Machine-learning estimates for materials that may not exist (not calculations):

At the ML-r²SCAN+rVV10 with HSE06 band edges level, K₃AuO(110) (Pm-3m) with a Sc₄C₃(110) (I-43d) overlayer shows an Ev(Sc₄C₃) - Ev(K₃AuO) of 1.9 eV.
According to ML-r²SCAN+rVV10, Co₂LaO₁₂Sr₃Ta₂ (Pm, #6) has an effective mass of holes of 3 m_e.
At the ML-r2SCAN level, AlO₅ScSr₂ (Cm, #8) shows an electron effective mass m* of 0.7 m_e.
According to ML-r2SCAN, the (010) BaN₅NbTi₃ surface (Cmcm, #63) has a vacuum work function of 2.2 eV.